Surrogate-model predictions

Task: estimate the ML-r²SCAN+rVV10 result for LuRh2(110) (Fd-3m) with a ZrB2(11-20) (P6/mmm) overlayer.
Answer: separation work 4.64 J/m2